Values estimated by a neural network for known or invented materials

compound	symmetry	functional	optical dielectric constant (imaginary part, 633 nm)
Ca<sub>8</sub>La<sub>8</sub>Sn<sub>6</sub>Ru<sub>3</sub>Au<sub>10</sub>	No. 123	ML-DFT (r2SCAN)	16.1
Sr9Ti2V3Fe2Sb11	Cmmm	ML-DFT (r2SCAN)	10.4
W<sub>2</sub>MoPdB<sub>3</sub>	No. 63	ML-DFT (r2SCAN)	27.2
CsHfNi<sub>2</sub>SnW	No. 189	ML-DFT (r2SCAN)	15.7
LaZn<sub>4</sub>Ge<sub>2</sub>	No. 65	ML-DFT (r2SCAN)	28.9
Zr<sub>2</sub>PdH<sub>2</sub>	No. 139	ML-DFT (r2SCAN)	9.2
Ba5CuGa5	P-6m2	ML-DFT (r2SCAN)	18.3
Rb<sub>3</sub>Au<sub>8</sub>Se<sub>6</sub>	No. 12	ML-DFT (r2SCAN)	3.7
Sc2ZrZnN	P4/mmm	ML-DFT (r2SCAN)	20.3
La<sub>8</sub>Y<sub>4</sub>Sb<sub>9</sub>Te<sub>3</sub>	No. 65	ML-r2SCAN+rVV10	9.1
IrCuInAl	No. 67	ML-DFT (r2SCAN)	23.9
Ge<sub>4</sub>AsTe<sub>5</sub>	No. 71	ML-r2SCAN+rVV10	35.0
Sc2Fe2Ga3	C2/m	ML-DFT (r2SCAN)	19.1
Sr6Mg3Zn9SnGe2	Cmcm	ML-DFT (r2SCAN)	20.2
Sr<sub>2</sub>NaIn<sub>3</sub>	No. 69	ML-DFT (r2SCAN)	17.0
La<sub>6</sub>Ba<sub>2</sub>PS<sub>3</sub>	No. 12	ML-r2SCAN+rVV10	5.3
HfOs<sub>4</sub>Zn<sub>2</sub>Ga	No. 123	ML-DFT (r2SCAN)	9.6
C<sub>2</sub>Ni<sub>3</sub>Ga	No. 194	ML-DFT (r2SCAN)	16.2
W<sub>2</sub>NiMg<sub>3</sub>	No. 25	ML-DFT (r2SCAN)	20.7
SrHfZnAs<sub>3</sub>	No. 11	ML-r2SCAN+rVV10	8.9
S<sub>2</sub>CoSb	No. 63	ML-DFT (r2SCAN)	16.6
Ag<sub>3</sub>Ge<sub>5</sub>	No. 25	ML-DFT (r2SCAN)	24.5
SrScAlO<sub>2</sub>	No. 119	ML-DFT (r2SCAN)	6.1
Y<sub>2</sub>ScMg	No. 123	ML-DFT (r2SCAN)	14.6